Estimates, from a fitted model

For each compound: ML-estimated index of refraction; ML-estimated ε_0; ML-estimated incompressibility [gigapascals]; ML-estimated Debye temperature [kelvins]
Na4Nb6O17 2.08 25.4 100 449
Li4Be2SnTe4O14 1.89 11.3 46 333
RbNdCd2Se4 2.45 12.0 31 180
Ba2FeSbO6 2.19 20.1 160 453
BaI2H12O6 1.64 6.4 18 214
Na3SnF6 1.39 6.2 38 327
Ca2MgAs2(H2O5)2 1.68 9.0 76 496
Li5NbO5 1.87 16.4 90 648
N2H8CuF4 1.49 4.84 27 389
Ni2Cu(AsO4)2 1.92 7.7 90 449
Li2MgTeC2O8 1.74 8.7 55 423
Li20Si3Sb2O21 1.66 8.1 80 642
Eu8Sn4S15 2.59 13.7 44 230
SnB3.8Rb0.2O7 1.86 14.6 90 613
Ca0.94Sr0.06Al2Si2O8 1.58 7.2 90 572
Mg3Ga2Ge3O12 1.82 11.8 150 591
Pb0.591Co0.277Ca0.0066Sr0.1254F2 1.69 16.0 62 269
Ba2SO5 1.70 10.3 59 295
vanadium(V) chloride 2.12 5.4 10 169
Rb2Pt0.7Ti0.3F6 1.52 5.8 24 203
LiMg2P2HO8 1.58 6.9 80 640
LiCdCl3(H2O)2 1.63 6.7 22 244
GdTb3B4O12 1.81 11.8 160 494
Sc3LuO6 2.01 15.0 180 565
YbFeS2Br 2.46 11.7 39 215
ZrCuF6 1.44 6.7 12 276
Lu6Ge4Te17 3.49 18.7 33 168
La0.5Ce0.5F3 1.54 11.8 79 335
Pna21 K2CuH4O4 1.59 7.0 32 338
Cd2VO3(PO4) (Cm, No. 8) 1.92 10.2 100 371
MgZn3Ge2O8 1.72 7.4 110 400
NaHgF3(H2O)2 1.51 7.4 34 241